Calculated results with some random noise added

Within approximate HSE, Al on Hf's site next to Ti on Hf's site in monoclinic HfO2 in P21/c is found to have a binding energy (positive if they attract) (Al_Hf(-1) + Ti_Hf(-1) → Al_Hf–Ti_Hf(-2)) of -0.4 eV.
Within approximate HSE, a Si-site vacancy neighboring an interstitial O atom (V(Si)–Oᵢ) in 4H-CSi (remark: v_Si–O_i(0) can rearrange into a lower defect; v_Si–O_i can rearrange into a lower defect) is found to have a transition level above valence band (+1/0) of -0.17 eV.
Within approximate HSE, an Al-on-B substitution neighboring a Si-on-B substitution (Al(B)–Si(B)) in h-BN in P6₃/mmc is found to have a transition level below conduction band (0/-1) of 1.96 eV.
Within approximate HSE, a C-on-O substitution neighboring a Hf-on-Zr substitution (C(O)–Hf(Zr)) in monoclinic O₂Zr in P2₁/c is found to have a binding energy (positive if they attract) (C_O(-2) + Hf_Zr(0) → C_O–Hf_Zr(-2)) of -0.14 eV.
Na migration by the vacancy mechanism in ZnO in P63mc (wurtzite, on Zn's site, paired with a vacancy of Zn, charge -3) was studied in approximate HSE (remark: The guest and the vacancy have formal charges of one sign, so they may repel, and be kept together only by the definition), where its migration barrier (within the (0 0 1) plane) equals 1.18 eV.
Within approximate HSE, a C-on-O substitution neighboring a Zn-on-Ga substitution (C(O)–Zn(Ga)) in beta-Ga₂O₃ (remark: the host may rearrange around C_O–Zn_Ga(+5); C_O–Zn_Ga(+5) may not be converged) is found to have a binding energy (positive if they attract) (C_O(+4) + Zn_Ga(+1) → C_O–Zn_Ga(+5)) of 4.13 eV.
Within approximate HSE, a Si-on-Ge substitution neighboring a Ge-site vacancy (Si(Ge)–V(Ge)) in hexagonal GeO₂ (remark: the host may rearrange around Si_Ge–v_Ge(-2); Si_Ge–v_Ge(-4) may not be converged; Si_Ge–v_Ge can rearrange into a lower defect) is found to have a transition level below conduction band (-2/-4) of 0.59 eV.
A Fe-on-Ga substitution neighboring a Ge-on-Ga substitution (Fe(Ga)–Ge(Ga)) in hexagonal GaN was studied in approximate HSE, where its binding energy (positive if they attract) (Fermi level at mid-gap) equals -0.32 eV.